ML-r2SCAN predicts that a-Al36.4La3.6O60 (remark: a learned potential made the glass) has a static dielectric constant of 10.1.

ML-r2SCAN gives a-Si–Al–O–N (23.8 at.% Si, 13.4 at.% Al, 52.7 at.% O and 10 at.% N) (remark: a learned potential made the glass) a static dielectric constant of 5.92.

ML-r2SCAN predicts that a-Hf14.2Zr12.2La8.3O65.3 (remark: a learned potential made the glass) has a static dielectric constant of 22.3.

ML-r2SCAN gives amorphous Fe53Si29N18 at 1.970 g/cm³ (remark: a learned potential made the glass) a static dielectric constant of 14.8.

ML-r2SCAN predicts that a-GaSb2Se7 (remark: a learned potential made the glass) has a static dielectric constant of 19.7.

ML-r2SCAN predicts that a-SiBN:H (13 at.% Si, 9 at.% B, 22 at.% N and 56 at.% H, density 2.170 g/cm³) (remark: a learned potential made the glass) has a static dielectric constant of 6.10.

ML-r2SCAN gives a-Ge20Zr13.3O66.7 (remark: a learned potential made the glass) a static dielectric constant of 11.7.

ML-r2SCAN gives a-W19.1Si4.3Zr3.5O73 (remark: a learned potential made the glass) a static dielectric constant of 9.7.

ML-r2SCAN gives amorphous La60Si26In14 oxide (remark: a learned potential made the glass) a static dielectric constant of 18.5.

ML-r2SCAN gives amorphous Si62Mg31Al7 oxide (remark: a learned potential made the glass) a static dielectric constant of 5.88.

ML-r2SCAN gives a-Mg22.7B21.8O55.5 (remark: a learned potential made the glass) a static dielectric constant of 7.10.

ML-r2SCAN gives a-AgPTeSe (atomic ratio Ag:P:Te:Se = 11:7:15:67) (remark: a learned potential made the glass) a static dielectric constant of 19.7.